Surrogate-model predictions

crystal  space group  case  method  remark  result
ZnS  F-43m  Br migration by the vacancy mechanism, zinc-blende, on S's site, paired with a vacancy of S, charge +1  ML-estimated r2SCAN meta-GGA  -  migration barrier 2.57 eV
diamond-cubic Ge  -  interstitial Bi (Bi_i) diffusion, q=+2  ML-predicted HSE06 hybrid DFT  -  migration barrier 1.43 eV
C  Fd-3m  Ga on C's site next to interstitial Mn  estimated HSE06 hybrid DFT  -  binding energy E_b for neutral defects (energy released on pairing) 5.11 eV
2H-WSe2  P6_3/mmc  Ge_W–N_Se pair  estimated HSE06 hybrid DFT  -  binding energy E_b for (Ge_W-N_Se)′′′ from Ge_W′′ + N_Se′ (energy released on pairing) -0.85 eV
beta-Si3N4  -  Ga_Si–O_N pair  ML-predicted HSE06 hybrid DFT  -  binding energy E_b for (Ga_Si-O_N)^{×} from Ga_Si′ + O_N^{•} (energy released on pairing) 1.26 eV
monoclinic Ga2O3  -  Nb_Ga–O_i pair  ML-HSE06 hybrid DFT  -  binding energy E_b for (Nb_Ga-O_i)′ from Nb_Ga^{•} + O_i′′ (energy released on pairing) 1.78 eV
m-ZrO2  -  Fe_Zr–Sr_Zr pair  ML-predicted HSE06 hybrid DFT  -  binding energy E_b for (Fe_Zr-Sr_Zr)′′ from Fe_Zr^{×} + Sr_Zr′′ (energy released on pairing) 0.6 eV
rutile SnO2  P4_2/mnm  Ga_Sn–Ni_i pair  estimated HSE06 hybrid DFT  shallow levels aren't counted  transition level ε(+2/+1) measured from the VBM 0.54 eV
monoclinic HfO2  -  V_O–N_i pair  ML-predicted HSE06 hybrid DFT  shallow levels aren't counted  transition level ε(+4/+3) measured down from the CBM 4.4 eV
diamond cubic Si  -  Mn_i–Na_i pair  surrogate HSE06 hybrid DFT  -  binding energy E_b for (Mn_i-Na_i)^{••} from Mn_i^{•} + Na_i^{•} (energy released on pairing) -0.05 eV
alpha-GaN  -  Fe_Ga–Na_i pair  ML-predicted HSE06 hybrid DFT  shallow levels aren't counted  transition level ε(+1/0) measured from the VBM 2.04 eV
θ-Al2O3  -  interstitial Mn (Mn_i) diffusion, q=+3  surrogate HSE06 hybrid DFT  -  migration barrier 0.89 eV